Cr2S3 (Pnma), (100) surface, from the bulk band edges
functional: ML-r²SCAN+rVV10
ionization energy: 5.95 eV

cesium manganese iodide (Cs₃Mn₂I₈) (R3̄m, no. 166)
functional: ML-r²SCAN+U+rVV10
estimated band gap: 0.00 eV

nickel iron sulfide (Ni₃FeS₄) (P4̄3m, no. 215)
functional: ML-r²SCAN
bulk modulus: 53 GPa

Li₂AgH₃C₃O₃ (P2₁/c, no. 14)
functional: ML-r²SCAN
mean linear thermal expansion at 300 K: 20.8 ppm/K